Crystal & Symmetry & Theory & Remark & Estimated E$_{gap}$ [eV] \\
\hline
Li$_6$GaN$_3$ & Cc & ML-hybrid DFT (HSE06) & - & 3.20 \\
Ce2InCuSe2 & R3m & ML-hybrid DFT (HSE06) & - & 0.18 \\
Tl$_2$ZnSnS$_4$ & I$\bar{4}$2m & ML-hybrid DFT (HSE06) & - & 1.35 \\
MnDyInP3 & Pnma & ML-hybrid DFT (HSE06) & 4f levels left out & 0.00 \\
Mn4Ti2Ta2O13 & C2221 & ML-hybrid DFT (HSE06) & - & 3.13 \\
Bi$_4$Te$_5$O & Cm & ML-HSE06 with spin-orbit coupling & - & 0.29 \\
LiCdAlTe$_3$ & Cc & ML-DD-r²SCANH with spin-orbit coupling & - & 2.93 \\
Y$_8$BMo$_2$O$_{18}$ & P$\bar{4}$ & ML-hybrid DFT (HSE06) & - & 1.58 \\
Li4ZrS4 & C2/m & ML-hybrid DFT (HSE06) & - & 2.13 \\
CuInZrSe$_3$ & P2$_1$/m & ML-hybrid DFT (HSE06) & - & 0.85 \\
K2SrP2Ge6 & C2/m & ML-hybrid DFT (HSE06) & - & 0.80 \\
ZnCl2 & Pnma & ML-hybrid DFT (HSE06) & - & 5.67 \\
Bi$_2$MnHfS$_6$ & C2/m & ML-hybrid DFT (HSE06) & - & 1.83 \\
BiSbCl8 & P2 & ML-hybrid DFT (HSE06) & - & 2.62 \\
Ba8Zn8CdF34 & C222 & ML-hybrid DFT (HSE06) & - & 6.71 \\
SrGa$_2$GeS$_6$ & P1 & ML-G0W0 with spin-orbit coupling & - & 4.21 \\